Machine-learning estimates for known or invented materials (not simulated directly):

Sc4GeCAs (space group I4mm); ML-DFT-r2SCAN; compression modulus 98 GPa
Ra2B2O5 (space group P-1); ML-DFT-r2SCAN; compression modulus 51.2 GPa